Rough figures, taken from calculations and perturbed at random.

The table lists the approximate DFT-r2SCAN metastable (0/-) level relative to the valence band maximum for a Cl atom occupying an O lattice site (Cl_O) in Cu2O (dicopper oxide) (Pn-3m, no. 224) (remark: the host may rearrange around Cl_O(-1)) as 0.60 eV.
Within the approximate DFT-r2SCAN approximation, the metastable (2-/3-) level relative to the valence band maximum for a Ga atom occupying a Hf lattice site (Ga_Hf) in ordered Hf0.5Zr0.5O2 (Pc, no. 7, an ordered alloy) (remark: some electrons of Ga_Hf(-3) may be the host's own; the host may rearrange around Ga_Hf(-3)) takes the value 4.19 eV.
Checked the approximate DFT-r2SCAN metastable (3+/2+) level relative to the valence band maximum for a substitutional Te dopant next to a substitutional Bi dopant (Te_Si–Bi_Si) in elemental silicon-I and got 0.03 eV.
Within the approximate DFT-HSE06 approximation, the metastable (2+/+) level relative to the valence band maximum for the N interstitial next to the N interstitial (N_i–N_i) in 4H-carborundum (remark: the host may rearrange around N_i–N_i(+2)) takes the value 2.36 eV.
Next is Al on Hf's site next to Sr on Hf's site in HfO2 (Pca21), where approximate PBE0 puts the metastable (2+/+) level relative to the valence band maximum at 0.57 eV.
Using approximate DFT-r2SCAN, we find that the metastable (6+/5+) level relative to the valence band maximum for the H interstitial next to a C atom occupying an O lattice site (H_i–C_O) in bixbyite indium sesquioxide (remark: the host may rearrange around C_O–H_i(+5); C_O–H_i(+5) may not be converged) is 0.1 eV.
For S on O's site next to a vacancy of O in monoclinic HfO2 (P21/c) (remark: a level of S_O–v_O may be missing), we find the approximate DFT-r2SCAN metastable (0/-) level relative to the valence band maximum to be about 4.35 eV.
Next is Mg on Hf's site next to Sr on Hf's site in monoclinic HfO2 (P21/c) (remark: the host may rearrange around Mg_Hf–Sr_Hf(-2)), where approximate DFT-r2SCAN puts the metastable (2-/3-) level relative to the valence band maximum at about 0.87 eV.
Question: For a S atom occupying an O lattice site (S_O) in β-gallia, what is the metastable (2+/+) level relative to the valence band maximum in approximate DFT-r2SCAN? Answer: about 1.6 eV.
We report the approximate DFT-r2SCAN metastable (0/-) level relative to the valence band maximum for a vacancy on the Al sublattice next to a Mg atom occupying an Al lattice site (V_Al–Mg_Al) in theta-aluminium oxide (remark: Mg_Al–v_Al can rearrange into a lower defect) as about -0.12 eV.
Q: What is the approximate DFT-r2SCAN metastable (+/0) level relative to the valence band maximum for an O self-interstitial next to a Cl atom occupying an O lattice site (O_i–Cl_O) in monoclinic zirconium oxide (P21/c, no. 14) (remark: Cl_O–O_i(0) has rearranged away from the named sites)? A: 1.48 eV.
Modelling a N atom occupying an O lattice site next to a N atom occupying an O lattice site (N_O–N_O) in InGaZnO4 (indium gallium zinc oxide) (P2/m, no. 10, an ordered alloy) with approximate DFT-HSE06, one finds that the metastable (+/0) level relative to the valence band maximum is about 2.2 eV.
For a C atom occupying an O lattice site next to a C atom occupying an O lattice site (C_O–C_O) in baddeleyite-type hafnium dioxide (remark: a level of C_O–C_O may be missing), we find the approximate DFT-HSE06 metastable (3-/4-) level relative to the valence band maximum to be about 4.21 eV.
The table lists the approximate DFT-HSE06 metastable (0/-) level relative to the valence band maximum for the O interstitial next to the H interstitial (O_i–H_i) in β-trisilicon tetranitride (remark: the host may rearrange around H_i–O_i(-1)) as about 0.96 eV.
In the case of a Si atom occupying an Al lattice site next to a La atom occupying an Al lattice site (Si_Al–La_Al) in α-aluminium oxide, the metastable (0/-) level relative to the valence band maximum from approximate DFT-HSE06 is about 6.41 eV.
